## La0.5Y0.5GaO3/LaAlO3 on SrTiO3(001)
an ML model of a dielectric-dependent hybrid + SOC results
remark: this method failed a lab check
VBO (La₀.₅Y₀.₅GaO₃ relative to LaAlO₃): -0.19 eV

## β-AlGaO₃/β-(Al₀.₇₅Ga₀.₂₅)₂O₃ heterostructure grown on β-Al₁.₂₅Ga₀.₇₅O₃(−201)
an ML model of a dielectric-dependent hybrid + SOC results
remark: this method failed a lab check
VBO (β-AlGaO₃ relative to β-Al₁.₅Ga₀.₅O₃): 0.19 eV

## β-(Al₀.₂₅Ga₀.₇₅)₂O₃/β-Al₀.₅In₀.₂₅Co₁.₂₅O₃ heterostructure grown on β-Al₀.₅Ga₁.₅O₃(001)
an ML model of a dielectric-dependent hybrid + SOC results
remark: this method failed a lab check
VBO (β-Al₀.₅Ga₁.₅O₃ relative to β-Al₀.₅In₀.₂₅Co₁.₂₅O₃): -0.14 eV

## β-(In₀.₂₅Ga₀.₇₅)₂O₃/β-(Al₀.₃₇₅Ga₀.₆₂₅)₂O₃ heterostructure grown on β-Al₀.₅In₀.₅GaO₃(010)
an ML model of a dielectric-dependent hybrid + SOC results
remark: this method failed a lab check
VBO (β-In₀.₅Ga₁.₅O₃ relative to β-Al₀.₇₅Ga₁.₂₅O₃): -0.04 eV

## β-Al0.75In0.5Ga0.75O3/β-Al1.25In0.5Ga0.25O3 on β-Al1.25Ga0.75O3(010)
an ML model of a dielectric-dependent hybrid + SOC results
remark: this method failed a lab check
VBO (β-Al₀.₇₅In₀.₅Ga₀.₇₅O₃ relative to β-Al₁.₂₅In₀.₅Ga₀.₂₅O₃): 0.20 eV

## Na0.5Ag0.5Ta0.5Nb0.5O3/LaAlO3 on Sr0.5Pb0.5Ti0.75Ge0.25O3(001)
an ML model of a dielectric-dependent hybrid + SOC results
remark: this method failed a lab check
VBO (Na₀.₅Ag₀.₅Ta₀.₅Nb₀.₅O₃ relative to LaAlO₃): 0.56 eV

## Ba₀.₅Sr₀.₅ZrO₃/SrZrO₃ heterostructure grown on LaScO₃(001)
an ML model of a dielectric-dependent hybrid + SOC results
remark: this method failed a lab check
VBO (Ba₀.₅Sr₀.₅ZrO₃ relative to SrZrO₃): 0.05 eV

## β-Al₀.₂₅In₀.₅Ga₁.₂₅O₃/β-AlGaO₃ heterostructure grown on β-AlGaO₃(−201)
an ML model of a dielectric-dependent hybrid + SOC results
remark: this method failed a lab check
VBO (β-Al₀.₂₅In₀.₅Ga₁.₂₅O₃ relative to β-AlGaO₃): 0.66 eV

## β-(Al₀.₂₅Ga₀.₇₅)₂O₃/β-Al₀.₅In₀.₂₅Ga₁.₂₅O₃ heterostructure grown on β-Al₀.₇₅In₀.₂₅GaO₃(010)
an ML model of a dielectric-dependent hybrid + SOC results
remark: this method failed a lab check
VBO (β-Al₀.₅Ga₁.₅O₃ relative to β-Al₀.₅In₀.₂₅Ga₁.₂₅O₃): -0.03 eV

## SrHf₀.₇₅Ti₀.₂₅O₃/Ba₀.₅Pb₀.₅Hf₀.₂₅Ti₀.₇₅O₃ heterostructure grown on SrTiO₃(001)
an ML model of a dielectric-dependent hybrid + SOC results
remark: this method failed a lab check
VBO (SrHf₀.₇₅Ti₀.₂₅O₃ relative to Ba₀.₅Pb₀.₅Hf₀.₂₅Ti₀.₇₅O₃): -1.13 eV

## β-Al1.25In0.25Ga0.5O3/β-Al1.5In0.25Ga0.25O3 on β-Ga2O3(001)
an ML model of a dielectric-dependent hybrid + SOC results
remark: this method failed a lab check
VBO (β-Al₁.₂₅In₀.₂₅Ga₀.₅O₃ relative to β-Al₁.₅In₀.₂₅Ga₀.₂₅O₃): 0.08 eV

## PbTi₀.₂₅Ge₀.₇₅O₃/LaScO₃ heterostructure grown on La₀.₅Y₀.₅ScO₃(001)
an ML model of a dielectric-dependent hybrid + SOC results
remark: this method failed a lab check
VBO (PbTi₀.₂₅Ge₀.₇₅O₃ relative to LaScO₃): 0.86 eV

## BaHf₀.₇₅Ti₀.₂₅O₃/PbSnO₃ heterostructure grown on PrScO₃(001)
an ML model of a dielectric-dependent hybrid + SOC results
remark: this method failed a lab check
VBO (BaHf₀.₇₅Ti₀.₂₅O₃ relative to PbSnO₃): -0.72 eV

## β-Al0.75In0.5Ga0.75O3/β-Al1.5In0.5O3 on β-In0.5Ga1.5O3(010)
an ML model of a dielectric-dependent hybrid + SOC results
remark: this method failed a lab check
VBO (β-Al₀.₇₅In₀.₅Ga₀.₇₅O₃ relative to β-Al₁.₅In₀.₅O₃): 0.24 eV

## La0.5Y0.5Al0.25Sc0.75O3/PbSn0.25Ti0.75O3 on SrTiO3(001)
an ML model of a dielectric-dependent hybrid + SOC results
remark: this method failed a lab check
VBO (La₀.₅Y₀.₅Al₀.₂₅Sc₀.₇₅O₃ relative to PbSn₀.₂₅Ti₀.₇₅O₃): -1.05 eV

## Ba₀.₅Pb₀.₅Ti₀.₅Ge₀.₅O₃/KTaO₃ heterostructure grown on PbSnO₃(001)
an ML model of a dielectric-dependent hybrid + SOC results
remark: this method failed a lab check
VBO (Ba₀.₅Pb₀.₅Ti₀.₅Ge₀.₅O₃ relative to KTaO₃): 0.51 eV

## SrHfO3/KTaO3 on PbHfO3(001)
an ML model of a dielectric-dependent hybrid + SOC results
remark: this method failed a lab check
VBO (SrHfO₃ relative to KTaO₃): -0.51 eV

## β-(In₀.₁₂₅Ga₀.₈₇₅)₂O₃/β-AlIn₀.₂₅Ga₀.₇₅O₃ heterostructure grown on β-Al₁.₂₅Ga₀.₇₅O₃(010)
an ML model of a dielectric-dependent hybrid + SOC results
remark: this method failed a lab check
VBO (β-In₀.₂₅Ga₁.₇₅O₃ relative to β-AlIn₀.₂₅Ga₀.₇₅O₃): 0.08 eV

## La₀.₅Y₀.₅LuO₃/PbSnO₃ heterostructure grown on BaZr₀.₇₅Sn₀.₂₅O₃(001)
an ML model of a dielectric-dependent hybrid + SOC results
remark: this method failed a lab check
VBO (La₀.₅Y₀.₅LuO₃ relative to PbSnO₃): -0.10 eV

## PbHfO3/PbHf0.25Ge0.75O3 on K0.5Ag0.5NbO3(001)
an ML model of a dielectric-dependent hybrid + SOC results
remark: this method failed a lab check
VBO (PbHfO₃ relative to PbHf₀.₂₅Ge₀.₇₅O₃): 0.07 eV

## LaInO₃/Y₀.₅Bi₀.₅ScO₃ heterostructure grown on BaHf₀.₂₅Ti₀.₇₅O₃(001)
an ML model of a dielectric-dependent hybrid + SOC results
remark: this method failed a lab check
VBO (LaInO₃ relative to Y₀.₅Bi₀.₅ScO₃): -0.68 eV

## La₀.₅Y₀.₅Al₀.₂₅Sc₀.₇₅O₃/BiAl₀.₂₅Sc₀.₇₅O₃ heterostructure grown on PrScO₃(001)
an ML model of a dielectric-dependent hybrid + SOC results
remark: this method failed a lab check
VBO (La₀.₅Y₀.₅Al₀.₂₅Sc₀.₇₅O₃ relative to BiAl₀.₂₅Sc₀.₇₅O₃): -0.92 eV

## SrZrO₃/BaHf₀.₇₅Sn₀.₂₅O₃ heterostructure grown on SrZrO₃(001)
an ML model of a dielectric-dependent hybrid + SOC results
remark: this method failed a lab check
VBO (SrZrO₃ relative to BaHf₀.₇₅Sn₀.₂₅O₃): -0.04 eV

## β-(In₀.₁₂₅Ga₀.₈₇₅)₂O₃/β-Al₀.₂₅In₀.₅Ga₁.₂₅O₃ heterostructure grown on β-Ga₂O₃(001)
an ML model of a dielectric-dependent hybrid + SOC results
remark: this method failed a lab check
VBO (β-In₀.₂₅Ga₁.₇₅O₃ relative to β-Al₀.₂₅In₀.₅Ga₁.₂₅O₃): -0.18 eV

## PbTiO₃/Sr₀.₅Pb₀.₅Hf₀.₅Ti₀.₅O₃ heterostructure grown on LaAlO₃(001)
an ML model of a dielectric-dependent hybrid + SOC results
remark: this method failed a lab check
VBO (PbTiO₃ relative to Sr₀.₅Pb₀.₅Hf₀.₅Ti₀.₅O₃): 0.14 eV

## KTa₀.₂₅Sb₀.₇₅O₃/Ba₀.₅Pb₀.₅TiO₃ heterostructure grown on LaAlO₃(001)
an ML model of a dielectric-dependent hybrid + SOC results
remark: this method failed a lab check
VBO (KTa₀.₂₅Sb₀.₇₅O₃ relative to Ba₀.₅Pb₀.₅TiO₃): -1.94 eV

## SrSnO₃/Ba₀.₅Pb₀.₅Sn₀.₂₅Ti₀.₇₅O₃ heterostructure grown on LaScO₃(001)
an ML model of a dielectric-dependent hybrid + SOC results
remark: this method failed a lab check
VBO (SrSnO₃ relative to Ba₀.₅Pb₀.₅Sn₀.₂₅Ti₀.₇₅O₃): -1.16 eV

## BaHf0.5Ti0.5O3/BiSc0.25Lu0.75O3 on Sr0.5Pb0.5SnO3(001)
an ML model of a dielectric-dependent hybrid + SOC results
remark: this method failed a lab check
VBO (BaHf₀.₅Ti₀.₅O₃ relative to BiSc₀.₂₅Lu₀.₇₅O₃): -1.04 eV

## β-AlGaO₃/β-(Al₀.₇₅In₀.₂₅)₂O₃ heterostructure grown on β-In₀.₅Ga₁.₅O₃(010)
an ML model of a dielectric-dependent hybrid + SOC results
remark: this method failed a lab check
VBO (β-AlGaO₃ relative to β-Al₁.₅In₀.₅O₃): 0.27 eV

## β-Al₁.₂₅In₀.₂₅Ga₀.₅O₃/β-(Al₀.₃₇₅Ga₀.₆₂₅)₂O₃ heterostructure grown on β-Al₀.₂₅In₀.₂₅Ga₁.₅O₃(010)
an ML model of a dielectric-dependent hybrid + SOC results
remark: this method failed a lab check
VBO (β-Al₁.₂₅In₀.₂₅Ga₀.₅O₃ relative to β-Al₀.₇₅Ga₁.₂₅O₃): -0.18 eV

## La₀.₅Y₀.₅LuO₃/Ba₀.₅Ca₀.₅Sn₀.₂₅Ge₀.₇₅O₃ heterostructure grown on PrScO₃(001)
an ML model of a dielectric-dependent hybrid + SOC results
remark: this method failed a lab check
VBO (La₀.₅Y₀.₅LuO₃ relative to Ba₀.₅Ca₀.₅Sn₀.₂₅Ge₀.₇₅O₃): 0.72 eV

## SrZrO₃/PbTiO₃ heterostructure grown on PbTiO₃(001)
an ML model of a dielectric-dependent hybrid + SOC results
remark: this method failed a lab check
VBO (SrZrO₃ relative to PbTiO₃): -1.52 eV